ML-r2SCAN predicts that Ga3Fe3CoSi3Pd3 (space group Pccm, no. 49) has a Drude plasma frequency of 3.0 eV.

ML-r²SCAN+rVV10 predicts that glassy SiO2-B2O3-ZrO2 (19.8 mol% ZrO2 and 16.3 mol% B2O3, balance SiO2) (remark: a learned potential made the glass) has a formation energy of -3.0 eV/atom.

ML-r2SCAN gives LaPt3IrGe12 (space group R-3, no. 148) a formation enthalpy of -0.4 eV/atom.

ML-HSE06 + spin-orbit coupling predicts that an In0.3125Al0.0625Ga0.625P/Al0.6875Ga0.3125P0.875Sb0.125 heterostructure on GaAs(001) (remark: this method failed a lab check) has a CBO (second layer − the first layer) of -0.4 eV.